Formula	Space group	Case	Functional	Remark	Result
a-Co0.73W0.08B0.19	-	-	ML-r²SCAN	a learned potential made the glass	dens. 9.8 g/cm3
interface of YInO3 with Sr0.5Pb0.5Sn0.75Ti0.25O3, (001) orientation, at the in-plane lattice constant of Sr0.5Ca0.5ZrO3	-	-	an ML model of a dielectric-dependent hybrid + spin-orbit coupling	this method failed a lab check	barrier height for electrons going from the first layer to the second layer -0.4 eV
crystalline Nb3ScC4/a-ZrO2 stack	-	-	ML-r²SCAN	a learned potential made the glass	unrelaxed W_sep 2.1 J m-2
Sr4Ru2PbCl16	P212121	interstitial Ru, in the growth that favours it most	ML-r2SCAN+rVV10 with HSE06 band edges	further charges may be stable	formation energy (EF = Eg/2) 2.7 eV
amorphous Zn47In33Al20 oxide	-	-	ML-r2SCAN+rVV10	a learned potential made the glass	elastic modulus 103 GPa
interface of KTaO3 with Na0.5K0.5TaO3, (001) orientation, at the in-plane lattice constant of YLuO3	-	-	an ML model of a dielectric-dependent hybrid + spin-orbit coupling	this method failed a lab check	barrier height for holes going from the first layer to the second layer 0.0 eV
Pt8Pd3Ga5	R-3m	-	ML-r2SCAN+rVV10	-	bulk elastic modulus 214 GPa
CaAlTlPb3S6	Pmc2_1	-	ML-r²SCAN	-	bulk elastic modulus 40 GPa
PtAl2/Ge(001) interface	-	-	ML-r2SCAN with HSE06 band edges	this method failed a lab check	Schottky barrier height for electrons 0.7 eV
melt-quenched amorphous Ge0.43Si0.14S0.43	-	-	ML-r2SCAN+rVV10	a learned potential made the glass	elastic modulus 38 GPa
Mg2InSbN4	Pmn21	(120) surface, from the bulk band edges	ML-HSE06	-	valence band maximum below the vacuum level 5.7 eV
Mg3Ta2TiCr3Cu	P4/mmm	-	ML-r²SCAN	-	intraband plasma frequency 3.2 eV
bilayer MgS	-	-	ML-r2SCAN+rVV10	this method failed a lab check	separation energy per unit area 0.29 J m-2
largely disordered HfPb/a-Al2O3 stack	-	-	ML-r²SCAN	a learned potential made the glass	unrelaxed W_sep 1.5 J m-2
Ba2SiSe4	Pnma	at 300 K	ML-r2SCAN+rVV10	-	κ_lat without phonon-isotope scattering 0.4 W/m·K
BaGe/CdS(10-10) interface	-	-	ML-r²SCAN	-	areal energy density of the interface -1.6 J m-2
TiHfO4	C2/m	-	ML-HSE06	-	high-frequency dielectric constant ε∞ 4.3
SrZnF4	Cmc2_1	interstitial Sr, in the growth that favours it most	ML-r2SCAN with HSE06 band edges	further charges may be stable	formation energy (EF = Eg/2) 0.7 eV
infinite-layer LaNiO2	-	-	ML-r2SCAN+U	without LO-TO splitting	highest phonon wavenumber at q = 0 (without LO–TO splitting) 511 cm-1
Cs4Rb8Pu3AgBr24	I4/mmm	-	ML-r2SCAN+U	-	predicted band gap 0.7 eV
SrGe2Br6	Pbcm	-	ML-r2SCAN+rVV10	-	predicted band gap 2.9 eV
melt-quenched amorphous Ge0.05As0.56Se0.39	-	-	ML-HSE06	a learned potential made the glass	predicted energy gap excluding band tails 2.0 eV
Fr2Li2AcGaH10	Cmmm	-	ML-r²SCAN	-	bulk elastic modulus 21 GPa
LiLa8TlSi7Ir14	Cmcm	-	ML-r²SCAN	-	electrical resistivity at 300 K 93 μΩ-cm